Cd$_{3}$Hf$_{4}$MgTe$_{16}$Tl$_{8}$ (P$\bar{1}$), neutral point defect Va$_{\mathrm{Te}}$, Te-rich by ML-r²SCAN+rVV10 → formation energy E$_{f}$ 2.39 eV
GaIrY$_{4}$ (F$\bar{4}$3m), neutral point defect Va$_{\mathrm{Ga}}$, Ga-rich by ML-DFT-r2SCAN → formation energy E$_{f}$ 2.40 eV
LaInTe (Pnma), neutral Te vacancy, Te-rich by ML-r²SCANh → formation energy E$_{f}$ 3.65 eV
TlPa3O8 (P63/mmc), neutral Tl vacancy, Tl-rich by ML-DFT-r2SCAN → formation energy E$_{f}$ 1.99 eV
CaBiFeO5 (P21/c), neutral O vacancy, O-rich by ML-r²SCAN+U → formation energy E$_{f}$ 1.25 eV
AgBa2BO4 (I-42m), neutral O vacancy, O-rich by ML-DFT-HSE06 → formation energy E$_{f}$ 3.81 eV
NiO (P6$_{3}$/mmc), neutral point defect Va$_{\mathrm{O}}$, O-rich by ML-DFT-r2SCAN → formation energy E$_{f}$ 4.19 eV
LaS$_{3}$Se$_{3}$Tm$_{3}$ (I2$_{1}$3), neutral point defect Va$_{\mathrm{Se}}$, Se-rich by ML-DFT-r2SCAN → formation energy E$_{f}$ 4.59 eV
Gd$_{3}$O$_{7}$Ru (I2$_{1}$2$_{1}$2$_{1}$), neutral point defect Va$_{\mathrm{Ru}}$, Ru-rich by ML-DFT-r2SCAN → formation energy E$_{f}$ 8.37 eV
Li2MgTiZrN4 (P2/c), neutral N vacancy, N-rich by ML-DFT-r2SCAN → formation energy E$_{f}$ 3.40 eV
BClLaNRh$_{2}$ (I4/mmm), neutral point defect Va$_{\mathrm{N}}$, N-rich by ML-DFT-r2SCAN → formation energy E$_{f}$ 2.59 eV
Al$_{3}$C$_{2}$S$_{2}$Sc (P3m1), neutral point defect Va$_{\mathrm{C}}$, C-rich by ML-DFT-r2SCAN → formation energy E$_{f}$ 2.28 eV
BaFe$_{2}$Zn$_{2}$ (Fddd), neutral point defect Va$_{\mathrm{Ba}}$, Ba-rich by ML-DFT-r2SCAN → formation energy E$_{f}$ 2.27 eV
NaO$_{2}$Y (R$\bar{3}$m), neutral point defect Va$_{\mathrm{O}}$, O-rich by ML-DFT-r2SCAN → formation energy E$_{f}$ 7.21 eV
CdCuPr (P$\bar{6}$2m), neutral point defect Va$_{\mathrm{Cu}}$, Cu-rich by ML-DFT-r2SCAN → formation energy E$_{f}$ 0.56 eV
Ra2Fe3O8 (P-1), neutral O vacancy, O-rich by ML-r²SCAN+U → formation energy E$_{f}$ 0.95 eV
HfRb$_{2}$Se$_{3}$ (P2$_{1}$/m), neutral point defect Va$_{\mathrm{Se}}$, Se-rich by ML-r²SCAN+rVV10 → formation energy E$_{f}$ 4.06 eV
Cr$_{3}$O$_{8}$P$_{2}$ (P2$_{1}$/c), neutral point defect Va$_{\mathrm{Cr}}$, Cr-rich by ML-r²SCAN+U → formation energy E$_{f}$ 1.50 eV
CaNiO$_{4}$Sn (Pmc2$_{1}$), neutral point defect Va$_{\mathrm{O}}$, O-rich by ML-r²SCAN+U → formation energy E$_{f}$ 4.36 eV
BaPbRh (C2/m), neutral point defect Va$_{\mathrm{Ba}}$, Ba-rich by ML-DFT-r2SCAN → formation energy E$_{f}$ 2.84 eV
AsClCo$_{2}$O$_{4}$ (P2$_{1}$/m), neutral point defect Va$_{\mathrm{O}}$, O-rich by ML-DFT-r2SCAN → formation energy E$_{f}$ 2.52 eV
AsNZr$_{3}$ (Cmcm), neutral point defect Va$_{\mathrm{N}}$, N-rich by ML-DFT-r2SCAN → formation energy E$_{f}$ 4.01 eV
BaSe$_{2}$Sr$_{2}$Zn$_{2}$ (P$\bar{6}$m2), neutral point defect Va$_{\mathrm{Zn}}$, Zn-rich by ML-DFT-r2SCAN → formation energy E$_{f}$ 0.36 eV
La$_{2}$O$_{6}$W (P2/c), neutral point defect Va$_{\mathrm{O}}$, O-rich by ML-DFT-r2SCAN → formation energy E$_{f}$ 5.53 eV